Rough figures, taken from calculations and perturbed at random

Compound & Space group & System & Method & Remark & Result \\
\hline
CaF2 & Fm-3m & O on F's site next to Y on Ca's site & approximate HSE06 hybrid DFT & - & complex binding energy for (O$_{F}$–Y$_{Ca}$)$^{0}$ formed from O$_{F}^{-1}$ + Y$_{Ca}^{+1}$ (positive if bound) 1.18 eV \\
bromellite (beryllium oxide) & - & V$_{Be}$-V$_{Be}$ pair & approximate HSE06 hybrid DFT & v_Be–v_Be can rearrange into a lower defect & complex binding energy for (V$_{Be}$–V$_{Be}$)$^{0}$ formed from V$_{Be}^{0}$ + V$_{Be}^{0}$ (positive if bound) 0.74 eV \\